Crystal & Functional & Remark & Formation energy [eV/atom] \\
\hline
non-crystalline Ti0.56Nb0.26Si0.18Ox & ML-r²SCAN+rVV10 & a learned potential made the glass & -3.09 \\
amorphous Si55B38Zr7 oxide & ML-r²SCAN+rVV10 & a learned potential made the glass & -2.86 \\
amorphous Ge30S43Se27 & ML-r²SCAN+rVV10 & a learned potential made the glass & -0.22 \\
amorphous Hf60Si31Al9 oxynitride with 38% N & ML-r²SCAN+rVV10 & a learned potential made the glass & -2.64 \\
non-crystalline Si0.63Nb0.37Ox & ML-r²SCAN+rVV10 & a learned potential made the glass & -2.91 \\
non-crystalline In–Ge–Se (20 at.% In, 12 at.% Ge and 68 at.% Se) & ML-r²SCAN+rVV10 & a learned potential made the glass & -0.34 \\
non-crystalline Bi0.55Nb0.45Ox & ML-r²SCAN+rVV10 & a learned potential made the glass & -2.17 \\
a-Ni–Mo–Si (79 at.% Ni, 16 at.% Mo and 5 at.% Si) & ML-r²SCAN & a learned potential made the glass & 0.04 \\
a-Ni–Si–B (69 at.% Ni, 12 at.% Si and 19 at.% B) & ML-r²SCAN & a learned potential made the glass & -0.24 \\
a-Cu–Zn–C (45 at.% Cu, 22 at.% Zn and 33 at.% C, 2.701 g/cm3) & ML-r²SCAN+rVV10 & a learned potential made the glass & 0.38 \\
non-crystalline tin-antimony-selenium (10 at.% Sn, 10 at.% Sb and 80 at.% Se) & ML-r²SCAN+rVV10 & a learned potential made the glass & -0.08 \\
amorphous Si57P43 oxynitride with 22% N & ML-r²SCAN+rVV10 & a learned potential made the glass & -2.26 \\